We used a machine-learned model to estimate what the named method would give for every value below; these are not calculations or measurements. Some random noise has been added.

System: Na on B's site next to interstitial Ta in h-BN (P63/mmc); functional: estimated DFT-HSE06; binding energy (positive if they attract) (between neutral defects): 7.7 eV.
Going by estimated DFT-HSE06, the interstitial detachment energy (cost of moving the added interstitial far from the cluster, all species neutral) for a vacancy with four Ge on neighbouring lattice sites in diamond cubic Si (Fd3̄m, cubic) with interstitial Ni attached should be 3.0 eV.
Modelling the In(101)/NiSi(011) interface with an amount of Cr equivalent to 1.09 ML (remark: this method has passed no lab check, and failed one on pairs that react) with estimated r²SCAN+rVV10, one finds that the relaxed work of adhesion is 2.7 J/m2.
With the estimated DFT-r2SCAN functional, the segregation energy (negative when the best interface site is more stable than a site inside the semiconductor) for In on the Si sublattice at the interface that Si(110) forms with Cr3Si (A15) (remark: an idealized interface) works out to about -1.6 eV.
What does estimated DFT-r2SCAN give for the interfacial work of separation (both surfaces relaxed, impurity retained by the one that binds it more strongly) of the Ni(111)/Ta-terminated tungsten carbide-type TaN(0001) boundary decorated with Zr impurities at 3.0e14 cm⁻² (remark: not checked against measurements)? about 5.22 J/m2.
The segregation energy (energy change on moving the dopant from inside the semiconductor to its most stable interface site) obtained with estimated DFT-r2SCAN for a single F interstitial at an interface site in the AlN0.14O1.29/Si(001) stack (remark: an idealized interface; a learned potential made the glass) is -1.5 eV.
Property: binding energy Eb (neutral pair from neutral constituents, energy cost of separating the pair); system: a pair made of a Pt atom occupying a Si lattice site and a W atom occupying a Si lattice site in zinc-blende SiGe (ordered mixed crystal); estimated DFT-HSE06 value: 0.68 eV.
The estimated DFT-HSE06 prediction for the binding energy for neutral pair from neutral constituents (energy cost of separating the pair) of Co at a substitutional site neighboring F at a substitutional site in diamond cubic Si is about 2.0 eV.
The work of adhesion (energy per area to part the interface into relaxed surfaces, leaving the impurity where the energy is lower) for the Sb(0001)/CoSi(001) interface with 4.7 atoms/nm² of Mn (remark: not checked against measurements), according to estimated DFT-r2SCAN, is about 1.9 J/m2.
Our estimated DFT-HSE06 estimate of the Eb for neutral pair from neutral constituents (isolated defects minus complex) for the complex formed by Si substituting for Sb and a vacancy on the Ga sublattice in zinc-blende GaSb is -0.4 eV.
The estimated DFT-HSE06 result for the binding energy E_b for neutral defects (positive means attraction) of a gold–nitrogen defect pair (Au_i–N_i) in zinc-blende SiGe (an ordered alloy) is 1.5 eV.
The estimated DFT-HSE06 data give the E_b (neutral defects, isolated defects minus complex) for a pair made of a substitutional Pd impurity at the In site and the Al interstitial in indium phosphide as about 3.0 eV.
